Crystal & Space group & Functional & Estimated bandgap energy [eV] \\
\hline
NaAuO2 (sodium aurate) & P-42m, no. 111 & ML-HSE06 & 3.01 \\
CdZn2Te3 & Imm2, no. 44 & ML-HSE06 & 1.98 \\
Cu2Zr2O5 & P21/c, no. 14 & ML-HSE06 & 2.50 \\
Ba2CaMnHf2O14 & C2/c, no. 15 & ML-HSE06 & 3.38 \\
Fe6As2PtO15 & I4/m, no. 87 & ML-HSE06 & 1.52 \\
Sr5Pt2Ag2 & Cmce, no. 64 & ML-HSE06 & 0.00 \\
AlSnNbO6 & P-421m, no. 113 & ML-HSE06 & 3.75 \\
Si5H10S10O2 & P-1, no. 2 & ML-HSE06 & 4.30 \\
TlLi2Br2Cl & Cmcm, no. 63 & ML-HSE06 & 4.63 \\
CuZnTeBr & Pmmn, no. 59 & ML-HSE06+D3 & 2.14 \\
SrMoO4 (strontium molybdate(VI)) & P21/c, no. 14 & ML-HSE06 & 5.89 \\
Ba6RhP2Br3 & C2/m, no. 12 & ML-HSE06 & 2.11 \\
Hf2ON2 & C2/m, no. 12 & ML-G0W0 with spin-orbit coupling & 3.24 \\
SiMo6Se4Te4 & P1, no. 1 & ML-HSE06 & 0.42 \\
Ti4BN2 & Cmcm & ML-HSE06 & 0.00 \\
Si4Ge6Rh4Pb & P-1, no. 2 & ML-HSE06 & 0.00 \\